At the ML-r2SCAN+U shifted to the HSE06 gap level, rhombohedral MgNiFeRuO6 (space group No. 146) shows a birefringence in the long-wavelength limit of 0.051. According to ML-DFT (r2SCAN), monoclinic Sc8CuAl2 (space group No. 12) has a cohesion energy of 4.11 eV atom⁻¹. At the ML-DFT (r2SCAN) level, orthorhombic Ca3Mg4O7 (space group No. 71) shows a highest polar longitudinal optical phonon frequency of 682 cm⁻¹. At the ML-r2SCAN+U level, monoclinic La2GeFeS6 (space group No. 12) shows an energy of the next same-spin conduction band above the lowest conduction band of 0.18 eV. According to ML-DFT (r2SCAN), hexagonal HfMoPd4 (space group No. 191) has a ρλ figure of merit along the worst transport axis of 16.9 ×10⁻¹⁶ Ω m². According to ML-DFT (r2SCAN), orthorhombic RbTlCr6Se6 (space group No. 52) has a vibrational free energy F_vib at T = 50 K of 27.4 meV/atom. At the ML-DFT (r2SCAN) level, orthorhombic Cu2HgGeSeS3 (space group No. 31) shows a magnetic moment of 0.000 μ_B/atom. According to ML-DFT (r2SCAN), the (010) surface of HfTiO4 (space group P2/c) has an energy of occupied surface states above the valence band maximum of 0.277 eV. According to ML-DFT (r2SCAN), orthorhombic AlC2P (space group No. 26) has a Debye temperature from the mean phonon frequency of 1101 K. At the ML-r2SCAN+U shifted to the HSE06 gap level, monoclinic Sr3FeRhO6 (space group No. 15) shows a direct absorption edge (α = 1 μm⁻¹) of 2.77 eV. According to ML-r2SCAN+rVV10, monoclinic C17H17NO2Te (space group No. 4) has an E(VB) − E(VB−1) of 0.005 eV. According to ML-DFT (r2SCAN), tetragonal Zn8Cu3PdPt3Rh (space group No. 123) has an energy width ΔE of the hyperbolic window of 0.000 eV.